Rough figures, taken from calculations and perturbed at random

Task: estimate the approximate HSE06 hybrid DFT result for the Sn-Mg pair (Sn_Hf–Mg_Hf) in monoclinic hafnium(IV) oxide [P2₁/c] (remark: the host may rearrange around Mg_Hf–Sn_Hf(+2); the host may rearrange around Mg_Hf(+1)).
Answer: pair binding energy ((Mg_Hf–Sn_Hf)•• formed from Mg_Hf• + Sn_Hf•, positive means attraction) -0.24 eV

Task: estimate the approximate HSE06 hybrid DFT result for the Mg-B pair (Mg_Si–B_C) in 4H-carborundum [P6₃mc] (remark: B_C–Mg_Si can rearrange into a lower defect).
Answer: pair binding energy ((B_C–Mg_Si)′′′ formed from B_C′ + Mg_Si′′, positive means attraction) -1.99 eV

Task: estimate the approximate HSE06 hybrid DFT result for the Y-La pair (Y_Zr–La_Zr) in monoclinic ordered Hf₀.₅Zr₀.₅O₂ [Pc] (compositionally ordered alloy) (remark: the host may rearrange around La_Zr–Y_Zr(+1); the host may rearrange around La_Zr(+1)).
Answer: pair binding energy ((La_Zr–Y_Zr)• formed from La_Zr• + Y_Zr×, positive means attraction) 0.78 eV

Q: What does approximate HSE06 hybrid DFT give for the Zn-Fe pair (Zn_Ga–Fe_Ga) in beta-gallium sesquioxide [C2/m]?
A: The pair binding energy (neutral pair from neutral constituents, positive means attraction) is 0.48 eV.

Q: What does approximate HSE06 hybrid DFT give for Ca on Zr's site next to interstitial F in monoclinic ZrO2 [P21/c] (remark: Ca_Zr–F_i(-1) can rearrange into a lower defect; the host may rearrange around Ca_Zr–F_i(-1); Ca_Zr–F_i can rearrange into a lower defect; the host may rearrange around Ca_Zr(0); F_i can rearrange into a lower defect)?
A: The pair binding energy ((Ca_Zr–Fᵢ)′ formed from Ca_Zr× + Fᵢ′, positive means attraction) is 1.81 eV.

Q: What does approximate HSE06 hybrid DFT give for the vacancy-C pair (Va_B–C_N) in cubic boron nitride [F-43m] (remark: C_N–v_B can rearrange into a lower defect)?
A: The pair binding energy (neutral pair from neutral constituents, positive means attraction) is 2.45 eV.

Q: What does approximate HSE06 hybrid DFT give for the vacancy-Be pair (Va_As–Be_Ga) in zinc-blende gallium monoarsenide (remark: v_As can rearrange into a lower defect)?
A: The pair binding energy (neutral pair from neutral constituents, positive means attraction) is 1.56 eV.

Q: What does approximate HSE06 hybrid DFT give for the Cu-S pair (Cuᵢ–S_O) in alpha-quartz silicon(IV) oxide [P3₂21] (remark: S_O–Cu_i(+2) is lower with its parts further apart)?
A: The pair binding energy ((S_O–Cuᵢ)•• formed from S_O• + Cuᵢ•, positive means attraction) is 0.25 eV.